Within ML-r²SCAN, Sn$_2$ZnSc$_8$ in C2/m is found to have a formation energy of -0.36 eV/atom. Within ML-r2SCAN+rVV10, R-3 ZnTiO3(0001) on I4/mmm WSi2(110) (remark: this method failed a lab check) is found to have a work of separation of 1.28 J/m². Within ML-r²SCAN, the (100) surface of Sc2Ca2O5 in Pnma is found to have an ionization energy of 5.16 eV. AuRb$_2$H$_3$ in P2/c was studied in ML-DD-r2SCANH with spin-orbit coupling, where its predicted band gap equals 3.88 eV. Within ML-r²SCAN, the (010) surface of Be40Zn7SnN32 in Imm2 is found to have an ionization energy of 3.68 eV. cobalt-nickel-boron metallic glass (68 at.% Co, 5 at.% Ni and 27 at.% B) was studied in ML-r²SCAN (remark: a learned potential made the glass), where its density equals 8.19 g/cm³. Ba$_\text{K}$ in KH (potassium hydride) in Fm$\bar{3}$m was studied in ML-r2SCAN with HSE06 band edges (remark: further charges may be stable), where its transition level above valence band (+1/0) equals 4.13 eV. a-(Hf$_{0.67}$Sn$_{0.2}$Si$_{0.13}$)O$_2$ was studied in ML-r2SCAN with HSE06's shift (remark: a learned potential made the glass; this method failed a lab check), where its predicted Tauc gap equals 4.64 eV. YLiP$_2$S$_6$ in P$\bar{3}$1c was studied in ML-HSE06, where its predicted band gap equals 3.57 eV. Lu$_5$Si$_3$C in P6$_3$/mcm was studied in ML-r²SCAN, where its plasma frequency equals 2.26 eV. Within ML-r2SCAN+rVV10, CsBr (110) [Pm$\bar{3}$m] on PbCl$_2$ (101) [Pnma], fit 3 (remark: this method failed a lab check) is found to have a work of separation of 0.35 J/m². Within ML-r2SCAN with HSE06 band edges, Hf$_\text{Tb}$ in TbOF in P4/nmm (remark: further charges may be stable; 4f levels left out) is found to have a transition level above valence band (+1/0) of 5.39 eV. the Cd$_x$Mg$_{1-x}$S (x = 0.25)/In$_x$Ga$_{1-x}$As (x = 0.625) heterojunction, pseudomorphic on InP(001) was studied in ML-HSE06+SOC (remark: this method failed a lab check), where its hole barrier from the first layer into the second equals -1.95 eV. Within ML-r²SCAN, Tm$_3$H$_3$Pb$_3$O$_7$ in Cmmm (remark: without LO-TO splitting) is found to have a highest zone-center phonon frequency of 2866 cm-1. Within ML-r2SCAN+rVV10, K$_2$HgO$_2$ (001) [I4/mmm] on CuGaSe$_2$ (103) [I$\bar{4}$2d] (remark: this method failed a lab check) is found to have a work of separation of 0.26 J/m². Within ML-HSE06, TaRbH$_2$Cl$_8$ in P$\bar{1}$ is found to have an electronic permittivity of 2.86.